AlSeF [P3m1] was studied in ML-r2SCAN+rVV10, where its electron DOS effective mass equals 0.6 mₑ.
YSc3O6 [Ibca] was studied in ML-r2SCAN, where its electron DOS effective mass equals 1.1 mₑ.